Surrogate-model predictions

According to estimated r2SCAN, Sn_int with charge +2 in TiO2 (space group P42/mnm) (rutile) has a rate-limiting migration barrier of 1.37 eV.
At the ML-r2SCAN level, vacancy-mediated Ga diffusion in TaC (space group Fm-3m) (rock-salt, on C's site, paired with a vacancy of C) shows a long-range migration barrier of 4.24 eV.
According to ML-HSE06, Zn migration by the interstitial mechanism in Al2O3 (space group R-3c) (corundum, charge 0) has an energy barrier for diffusion (excluding formation) of 1.3 eV.
According to surrogate r2SCAN, Nb_Be bound to a nearest-neighbour Be vacancy, q = -1 in BeO (space group P63mc) (wurtzite) has a diffusion barrier of 3.02 eV.
According to ML-predicted HSE06, Ta atom at an interstitial site [+5] in ZnTe (zinc-blende) has a migration enthalpy of 1.97 eV.
According to estimated r2SCAN, In_Si–V_Si pair in CoSi2 (space group Fm-3m) (fluorite-type) has an activation energy for migration of 2.2 eV.
According to ML-estimated HSE06, Co_i [+3] in Y2O3 (bixbyite) has a diffusion barrier of 1.7 eV.
According to ML-predicted r2SCAN, Sb migration by the vacancy mechanism in AlAs (space group F-43m) (zinc-blende, on Al's site, paired with a vacancy of Al, charge -1) has a migration barrier of 2.1 eV.
According to ML-predicted r2SCAN, the +4 state of Nb in interstitial configuration in CdTe (zinc-blende) has a migration barrier of 1.44 eV.
According to surrogate HSE06, the +2 state of Cu_int in silicon has a migration barrier of 0.43 eV.
According to ML-estimated r2SCAN, Cl migration by the vacancy mechanism in CaF2 (space group Fm-3m) (fluorite-type, on F's site, paired with a vacancy of F, charge +1) has a long-range migration barrier of 1.63 eV.
According to estimated r2SCAN, Lu_int carrying total charge +3 in ZrO2 (tetragonal) has a hopping barrier for long-range diffusion of 2.45 eV.
At the ML-predicted r2SCAN level, Mg_Si + V_Si complex with charge -2 in SiC (space group F-43m) (3C) shows a kinetic barrier to long-range diffusion of 4.02 eV.
According to ML-HSE06, Ag_int with charge +2 in HfO2 (polar orthorhombic) has an activation energy for migration of 1.73 eV.
At the surrogate r2SCAN level, tin migration by the vacancy mechanism in ZrN (space group Fm-3m) (rock-salt, on N's site, paired with a vacancy of N) shows a rate-limiting migration barrier of 4.7 eV.
According to estimated HSE06, the interstitial Hf atom carrying total charge +2 in bixbyite In2O3 has a rate-limiting migration barrier of 1.89 eV.
According to surrogate r2SCAN, Bi migration by the interstitial mechanism in Si3N4 (space group P63/m) (β-phase, charge +3) has an activation energy for migration of 0.39 eV.
At the estimated r2SCAN level, the -4 state of Ge_Sn + V_Sn complex in SnO2 (rutile) shows a rate-limiting migration barrier of 2.27 eV.
At the ML-estimated r2SCAN level, the Ni_Ge–V_Ge complex carrying total charge +2 in germanium shows a migration barrier of 1.07 eV.
At the estimated r2SCAN level, Zr interstitial [+2] in zinc-blende ZnS shows a migration barrier of 1.38 eV.
At the estimated HSE06 level, the Co interstitial, q = +3 in bixbyite Sc2O3 shows a migration energy of 1.97 eV.
According to ML-predicted HSE06, interstitial nitrogen diffusion in Y3Al5O12 (space group Ia-3d) (garnet, charge -3) has a migration barrier of 1.47 eV.
At the surrogate r2SCAN level, interstitial Co, q = +2 in ZnSe (zinc-blende) shows a kinetic barrier to long-range diffusion of 0.4 eV.
According to surrogate HSE06, Sb substituting Ga and migrating via a Ga vacancy in the -1 charge state in zinc-blende GaP has a long-range migration barrier of 2.39 eV.